Properties predicted by machine learning for materials that may not exist (not calculations):

Task: estimate the ML-r2SCAN+rVV10 result for the half-Heusler LiAlSi(110)/tetragonal CuInSe2(110) interface, lattice match 2 (remark: this method failed a lab check).
Answer: work of separation per unit area 1.4 J/m²

Q: What does ML-r2SCAN+rVV10 give for the tetragonal Sr2TiO4(001)/tetragonal Na2HgO2(001) interface (remark: this method failed a lab check)?
A: The work of separation per unit area is 0.6 J/m².

Task: estimate the ML-r2SCAN+rVV10 result for the hexagonal AuSn(10-10)/orthorhombic Sb2Se3(100) interface (remark: this method failed a lab check).
Answer: work of separation per unit area 0.4 J/m²

Q: What does ML-r2SCAN+rVV10 give for the cubic ZrRu(100)/rhombohedral Al4C3(0001) interface (remark: this method failed a lab check)?
A: The work of separation per unit area is 2.6 J/m².

Q: What does ML-r2SCAN+rVV10 give for P-6m2 MoP(0001) on P61 In2Se3(10-10) (remark: this method failed a lab check)?
A: The work of separation per unit area is 2.4 J/m².

Task: estimate the ML-r2SCAN+rVV10 result for the tetragonal RbN3(100)/zircon-type YVO4(100) interface (remark: this method failed a lab check).
Answer: work of separation per unit area 0.8 J/m²

Task: estimate the ML-r2SCAN+rVV10 result for the trirutile Bi2MgO6(100)/orthorhombic CuSbS2(001) interface (remark: this method failed a lab check).
Answer: work of separation per unit area 1.4 J/m²

Task: estimate the ML-r2SCAN+rVV10 result for the monoclinic HfSe3(001)/6H SiC(10-10) interface (remark: this method failed a lab check).
Answer: work of separation per unit area 0.9 J/m²

Q: What does ML-r2SCAN+rVV10 give for R3m NiS(11-20) on Pmc21 ScAlN2(110) [wurtzite (10-10)], fit 2 (remark: this method failed a lab check)?
A: The work of separation per unit area is 1.5 J/m².

Q: What does ML-r2SCAN+rVV10 give for the cubic Si(110)/orthorhombic PtF4(100) interface (remark: this method failed a lab check)?
A: The work of separation per unit area is 4.5 J/m².

Q: What does ML-r2SCAN+rVV10 give for P-3m1 PtS2(0001) on P43212 ZnP2(001), fit 2 (remark: this method failed a lab check)?
A: The work of separation per unit area is 0.4 J/m².

Task: estimate the ML-r2SCAN+rVV10 result for the scheelite CaWO4(001)/trigonal La2O2S(0001) interface (remark: this method failed a lab check).
Answer: work of separation per unit area 1.0 J/m²

Q: What does ML-r2SCAN+rVV10 give for Fm-3m TaN(100) on R-3c NdAlO3(01-12) (remark: this method failed a lab check)?
A: The work of separation per unit area is 1.7 J/m².

Q: What does ML-r2SCAN+rVV10 give for the cubic VH2(110)/cubic SiC2N4(100) interface (remark: this method failed a lab check)?
A: The work of separation per unit area is 1.3 J/m².

Task: estimate the ML-r2SCAN+rVV10 result for the orthorhombic BaPd(010)/cubic AlAs(110) interface (remark: this method failed a lab check).
Answer: work of separation per unit area 0.9 J/m²

Q: What does ML-r2SCAN+rVV10 give for the CsCl-type TbZn(110)/monoclinic TaON(100) interface (remark: this method failed a lab check)?
A: The work of separation per unit area is 2.3 J/m².

Task: estimate the ML-r2SCAN+rVV10 result for the rhombohedral RbIO3(11-20)/orthorhombic SrV2O6(001) interface (remark: this method failed a lab check).
Answer: work of separation per unit area 0.6 J/m²

Q: What does ML-r2SCAN+rVV10 give for the hexagonal Sc5Si3(0001)/cubic ScAl3(111) interface (remark: this method failed a lab check)?
A: The work of separation per unit area is 2.2 J/m².

Task: estimate the ML-r2SCAN+rVV10 result for the cubic LaCd(110)/cubic MgTe2(100) interface (remark: this method failed a lab check).
Answer: work of separation per unit area 1.9 J/m²

Task: estimate the ML-r2SCAN+rVV10 result for the β′-TaRu(101)/tetragonal CdSnAs2(110) interface (remark: this method failed a lab check).
Answer: work of separation per unit area 2.4 J/m²

Task: estimate the ML-r2SCAN+rVV10 result for the tetragonal Ti5Se4(110)/hexagonal MgTe(10-10) interface (remark: this method failed a lab check).
Answer: work of separation per unit area 0.5 J/m²

Task: estimate the ML-r2SCAN+rVV10 result for the hexagonal C(0001)/hexagonal Mg(0001) interface, lattice match 2 (remark: this method failed a lab check).
Answer: work of separation per unit area 0.3 J/m²

Task: estimate the ML-r2SCAN+rVV10 result for the hexagonal BaNiO3(11-20)/monoclinic ZrTe3(001) interface (remark: this method failed a lab check).
Answer: work of separation per unit area 0.4 J/m²

Q: What does ML-r2SCAN+rVV10 give for P-3m1 TiSe2(0001) on F-43m AlAs(110) (remark: this method failed a lab check)?
A: The work of separation per unit area is 0.2 J/m².

Task: estimate the ML-r2SCAN+rVV10 result for P63/mmc AuSn(10-11) on Pm-3m BaZrO3(100) (remark: this method failed a lab check).
Answer: work of separation per unit area 1.0 J/m²

Task: estimate the ML-r2SCAN+rVV10 result for Pm-3m HoMg(100) on Fm-3m Ag(100) (remark: this method failed a lab check).
Answer: work of separation per unit area 2.4 J/m²

Q: What does ML-r2SCAN+rVV10 give for the cubic Xe(100)/cubic PtP2(100) interface (remark: this method failed a lab check)?
A: The work of separation per unit area is 0.2 J/m².

Task: estimate the ML-r2SCAN+rVV10 result for the cubic CsF(100)/orthorhombic W2C(101) interface, lattice match 2 (remark: this method failed a lab check).
Answer: work of separation per unit area 1.1 J/m²

Task: estimate the ML-r2SCAN+rVV10 result for the proustite Ag3AsS3(11-20)/defect chalcopyrite ZnIn2Se4(100) interface (remark: this method failed a lab check).
Answer: work of separation per unit area 0.5 J/m²

Q: What does ML-r2SCAN+rVV10 give for the monoclinic Ta2O5(100)/spinel ZnAl2S4(100) interface (remark: this method failed a lab check)?
A: The work of separation per unit area is 0.9 J/m².

Q: What does ML-r2SCAN+rVV10 give for the trigonal CaMg2Bi2(0001)/trigonal BaZnO2(10-10) interface (remark: this method failed a lab check)?
A: The work of separation per unit area is 1.6 J/m².

Task: estimate the ML-r2SCAN+rVV10 result for the trigonal Sb2Te(0001)/monoclinic SrNb2O6(010) interface, lattice match 2 (remark: this method failed a lab check).
Answer: work of separation per unit area 0.3 J/m²